# Properties predicted by machine learning (not first-principles results)

We ran ML-r²SCAN on Zr3TeO8 in #7 and found that its effective hole mass is 3 m0.

We ran ML-r2SCAN+rVV10 on amorphous Ge14Si31Se23S32 (remark: a learned potential made the glass) and found that its ΔEf is -0.4 eV per atom.

We ran an ML model of a dielectric-dependent hybrid + SOC on the PbHf0.75Sn0.25O3/Ba0.5Sr0.5HfO3 heterojunction on a (001) SrSnO3 substrate (remark: this method failed a lab check) and found that its conduction-band edge of the second layer above that of the first layer is 1.5 eV.

We ran ML-r2SCAN+U on AgCoPaO4 in #74 and found that its bulk elastic modulus is 117 GPa.

When CuCa4V2O10 in #5 is calculated with ML-r2SCANh, the E_form is -2.8 eV per atom.

We ran ML-r2SCAN+rVV10 with HSE06 band edges on monolayer GaS on Mg(0001) (remark: this method failed a lab check) and found that its Schottky barrier to the conduction band is 0.4 eV.

When Y4N2Se2S in C2/m is calculated with ML-r²SCAN, the average electron effective mass is 0.8 m0.

We ran ML-r²SCAN on a (11-20)-oriented surface of LiBa2Zn in #160 and found that its surface energy σ is 0.4 J/m^2.

We ran ML-r²SCAN on a (101)-oriented surface of TaTi in #129 and found that its work function φ is 3.8 eV.

When the (111) surface of RuNi7 in Fm-3m is calculated with an ML model of the study of adsorption in HSE06 (starting from r2SCAN's structures), the adsorption energy E_ads of OH calculated with the HSE06 hybrid functional is -0.2 eV.

We ran ML-r²SCAN on KLaHfS4 in #10 and found that its average electron effective mass is 0.7 m0.

When LiMnSb3O10 in #102 is calculated with ML-r2SCAN+U, the predicted bandgap is 1.5 eV.

When V2Ga5 on c-BN(001) is calculated with ML-r²SCAN, the γ_int is 4.1 J/m^2.

When a Ca-on-Na substitution in CsNaTe in #62 is calculated with ML-r2SCAN+rVV10 with HSE06 band edges (remark: further charges may be stable), the E(+1/0) - E_VBM is 2.9 eV.

When a (121)-oriented surface of Sr2ZnSb2 in #72 (from the bulk band edges) is calculated with ML-r2SCAN+rVV10, the ionization potential (IP) is 3.3 eV.

We ran ML-r2SCAN+rVV10 with HSE06 band edges on P42/mnm RuO2(100) on Pm-3m SrTiO3(100) (remark: this method failed a lab check) and found that its Schottky barrier to the conduction band is 1.3 eV.

When a dilute Sc impurity in antimony (Sb) in #166 is calculated with ML-r2SCAN+rVV10, the enthalpy of dissolution of the solute from its elemental form is -0.7 eV.

When Ge34Si5Te61 glass is calculated with ML-r2SCAN+D3 (remark: a learned potential made the glass), the formation energy E_f is 0.1 eV per atom.

When the AlAs0.75Sb0.25/Al0.875Ga0.125As0.9375Sb0.0625 heterojunction on a (001) InAs0.25P0.75 substrate is calculated with ML-HSE06 + SOC (remark: this method failed a lab check), the conduction-band edge of the second layer above that of the first layer is 0.0 eV.

When the a-SiO2/a-HfO2 interface with Ce–Ca oxide interlayer (cation ratio 75:25) is calculated with ML-r²SCAN (remark: a learned potential made the glass; this method failed a lab check; the HfO2 is largely crystalline), the gate threshold voltage shift is -0.55 V.

When Sr3Mg5Sn3F22 in #35 is calculated with ML-r²SCAN, the static dielectric constant is 14.

We ran ML-r²SCAN on aluminum antimonide (110) with an YZn12 overlayer and found that its γ_int is 0.8 J/m^2.

When ScPt2In in Pbcn is calculated with ML-r²SCAN, the bare plasma frequency ωpl is 4.3 eV.

When Cs2SnSe3 in #12 is calculated with ML-r2SCAN+rVV10, the mean κ_lat at room temperature with no phonon–isotope scattering (r2SCAN phonon BTE) is 0.3 W/m-K.